Estimates for ideal, clean interfaces

surrogate r2SCAN+rVV10 predicts that Lu(0001) with a PdHg(101) overlayer has a work of separation per unit area of 3.21 J/m².
surrogate r2SCAN+rVV10 predicts that SrS2(001) with a SnSe(010) [Cmcm] overlayer has a work of separation per unit area of 0.31 J/m².
surrogate r2SCAN+rVV10 predicts that P63/mmc RhTe(10-11) on Pm-3m NbIr3(110) has a work of separation per unit area of 3.71 J/m².
surrogate r2SCAN+rVV10 gives P-6m2 WN(10-10) on P213 RuSi(100) (remark: this method failed a lab check: work of separation) a work of separation per unit area of 2.57 J/m².
surrogate r2SCAN+rVV10 gives YGe3(021) with an Au(111) overlayer a work of separation per unit area of 2.05 J/m².
surrogate r2SCAN+rVV10 predicts that Al(111) on TiSi-ended Ti5Si3(10−11) (Mn5Si3 structure) (remark: this method has passed no lab check, and failed one on pairs that react) has an interface separation energy of 2.5 J/m².
surrogate r2SCAN+rVV10 predicts that SrS2(112) with a HfH2(101) overlayer (remark: this method failed a lab check: work of separation) has a work of separation per unit area of 1.31 J/m².
surrogate r2SCAN+rVV10 gives Sn2S3(001) with an YbSi2(10-11) overlayer (remark: this method failed a lab check: work of separation) a work of separation per unit area of 0.73 J/m².
surrogate r2SCAN+rVV10 predicts that CdF2(110) with a RbSmSe2(10-14) overlayer has a work of separation per unit area of 0.96 J/m².
surrogate r2SCAN+rVV10 predicts that NdZn(100) with a FeAl3Si2(001) overlayer has a work of separation per unit area of 3.04 J/m².
surrogate r2SCAN+rVV10 gives GdGaO3(100) with an Au(111) overlayer (remark: this method failed a lab check: work of separation) a work of separation per unit area of 1 J/m².
surrogate r2SCAN+rVV10 gives the CuAu(101)–rutile-type IrO2(110) interface (remark: this method has passed no lab check, and failed one on pairs that react) an interface separation energy of 1.93 J/m².
surrogate r2SCAN+rVV10 gives P63/mmc Cr2AlC(0001) on P-3m1 SrMg2Bi2(0001) (remark: this method failed a lab check: work of separation) a work of separation per unit area of 2.05 J/m².
surrogate r2SCAN+rVV10 gives Pt2Ge(10-11) with an YGa2(10-11) overlayer a work of separation per unit area of 3.01 J/m².
surrogate r2SCAN+rVV10 gives KF(100) with a Si(100) overlayer a work of separation per unit area of 0.35 J/m².
surrogate r2SCAN+rVV10 predicts that Sn(110) with a V3B2(100) overlayer has a work of separation per unit area of 2.89 J/m².
surrogate r2SCAN+rVV10 predicts that RbO(001) with a GaSb(100) overlayer has a work of separation per unit area of 0.33 J/m².
surrogate r2SCAN+rVV10 gives KErS2(10-14) with a GaSb(110) overlayer a work of separation per unit area of 0.41 J/m².
surrogate r2SCAN+rVV10 predicts that the Ir(111)–CrB-type YSi(111) interface (remark: this method has passed no lab check, and failed one on pairs that react) has an interface separation energy of 3.98 J/m².
surrogate r2SCAN+rVV10 predicts that CaMgC2O6(10-14) with a Co2MnSi(211) overlayer (remark: this method failed a lab check: work of separation) has a work of separation per unit area of 0.79 J/m².
surrogate r2SCAN+rVV10 gives SiO2(100) [I-42d] with a cubic La(100) overlayer (remark: this method failed a lab check: work of separation) a work of separation per unit area of 2.87 J/m².
surrogate r2SCAN+rVV10 predicts that the CoAl(110)–Si3N4(0001) (β-silicon nitride type) interface (remark: this method failed its lab check) has an interface separation energy of 2.27 J/m².
surrogate r2SCAN+rVV10 gives ZnV2O6(10-1) with a TiSi2(010) [Cmcm] overlayer (remark: this method failed a lab check: work of separation) a work of separation per unit area of 2.15 J/m².
surrogate r2SCAN+rVV10 gives Mo2GaC(0001) with a CoPt(100) overlayer a work of separation per unit area of 5.27 J/m².
surrogate r2SCAN+rVV10 predicts that Fe(110) with a PtCoO2(0001) overlayer has a work of separation per unit area of 5.94 J/m².
surrogate r2SCAN+rVV10 predicts that Pr2O2Te(101) with a NbIr(100) overlayer (remark: this method failed a lab check: work of separation) has a work of separation per unit area of 1.95 J/m².
surrogate r2SCAN+rVV10 gives Fm-3m CoSi2(111) on P212121 BeO2H2(001) (remark: this method failed a lab check: work of separation) a work of separation per unit area of 0.48 J/m².
surrogate r2SCAN+rVV10 predicts that I4/mmm ZrAl3(001) on F-43m CuI(100) (remark: this method failed a lab check: work of separation) has a work of separation per unit area of 0.87 J/m².
surrogate r2SCAN+rVV10 predicts that the W(110)–FeSi-type CoSi(001) interface (remark: this method has passed no lab check, and failed one on pairs that react) has an interface separation energy of 4.79 J/m².
surrogate r2SCAN+rVV10 gives La(111) on Ca-ended CaSnO3(010) (orthorhombic perovskite structure) (remark: this method failed a lab check: a work of adhesion's change between two substrates) an interface separation energy of 1.46 J/m².
surrogate r2SCAN+rVV10 predicts that TlF3(101) with a trigonal La2O3(0001) overlayer has a work of separation per unit area of 2.01 J/m².
surrogate r2SCAN+rVV10 gives MgBr2(0001) with an Au2O3(100) overlayer a work of separation per unit area of 0.31 J/m².